Compound & Symmetry & Case & Theory & Remark & Result \\
\hline
Mn3ZnCu3IrPdPt7 & Pmmm & - & ML-r²SCAN & - & plasma frequency ωp 4.10 eV \\
amorphous Ge12Sb11Te77 & - & - & ML-r2SCAN with HSE06's shift & a learned potential made the glass; this method failed a lab check & estimated band gap energy by the Tauc method 0.55 eV \\
interface between Sn(100) and KCl(001) (rock salt type) & - & - & ML-r2SCAN+rVV10 & this method failed a lab check & ideal work of separation 0.24 J/m2 \\
BaY4Sn2Bi2Au4 & P1 & Au and Sn on each other's sites, charge: 0 & ML-r²SCAN & - & swap energy ΔE_swap for two nearby atoms 1.68 eV \\
crystalline Pd3Zr on top of amorphous HfSiO4, with 7 interfacial O atoms per nm² & - & - & ML-r²SCAN & a learned potential made the glass; this method failed a lab check & effective gate work function φm,eff 5.19 eV \\
SrCuAl2Te4 & I-4 & - & ML-r²SCAN & - & electronic contribution to the dielectric constant 7.46 \\
interface between CuZn(110) and VN(001) (rock salt type) & - & - & ML-r2SCAN+rVV10 & this method failed a lab check & ideal work of separation 1.51 J/m2 \\
glassy La0.62B0.38O0.77N0.49 & - & - & ML-r2SCAN+rVV10 & a learned potential made the glass & density (d) 5.45 g cm⁻³ \\